Estimates for ideal, clean interfaces

## YMg (110) on top of zirconium digermanide (010)
ML-estimated r²SCAN+rVV10 results
work of separation: 2.92 J/m²

## R-3c Zr3O(0001) on Pmc21 InGaN2(010) [wurtzite (10-10)]
ML-estimated r²SCAN+rVV10 results
remark: this method failed a lab check: work of separation
work of separation: 3.84 J/m²

## VRh3 (111) on top of Cr3C (010)
ML-estimated r²SCAN+rVV10 results
work of separation: 5.78 J/m²

## monoclinic molybdenum dioxide (100) on top of tantalum disilicide (0001)
ML-estimated r²SCAN+rVV10 results
work of separation: 2.23 J/m²

## Pd3Te2 (010) on top of YbHg (100)
ML-estimated r²SCAN+rVV10 results
work of separation: 2.66 J/m²

## ditungsten boride (101) on top of ytterbium (100)
ML-estimated r²SCAN+rVV10 results
work of separation: 2.88 J/m²

## Ti6Ge5 (010) on top of Pd3Te2 (010)
ML-estimated r²SCAN+rVV10 results
work of separation: 2.65 J/m²

## Fm-3m Au(110) on Fm-3m LiI(100)
ML-estimated r²SCAN+rVV10 results
remark: this method failed a lab check: work of separation
work of separation: 0.61 J/m²